Surrogate-model predictions

cubic yttrium sesquioxide in Ia-3, complex of a Mo dopant on an Y site and an Y vacancy (Mo_Y–V_Y) | surrogate hybrid DFT (HSE06) | binding energy (positive if they attract) (Fermi level at mid-gap): 1.75 eV